AuTaO4 (I41/a)
functional: ML-hybrid DFT (HSE06)
optical birefringence: 0.269

Mg2CdSeS2 (Cmc21)
functional: ML-DFT (r2SCAN)
hole effective mass along [001]: 2.32 m_e

Ir₂Cu₂Sr (I4/mmm)
functional: ML-DFT (r2SCAN)
λ_dip (reflectance): 554 nm

Mg2CoPdO4 (Pm)
functional: ML-r²SCAN+U
crystal density: 5.52 g cm⁻³